These calculated values have been blurred a little, so none is exact

CdTe (F-43m), O migration by the interstitial mechanism, zinc-blende, charge 0 by approximate r2SCAN → 3D migration barrier 1.13 eV